Rough figures, taken from calculations and perturbed at random

Q: What does approximate HSE06 hybrid DFT give for a pair made of substitutional carbon on the oxygen site and substitutional indium on the hafnium site in monoclinic HfO₂ (remark: the host may rearrange around C_O–In_Hf(+2))?
A: The pair binding energy (C_O³⁺ + In_Hf⁻ → (C_O-In_Hf)²⁺, positive means attraction) is 0.96 eV.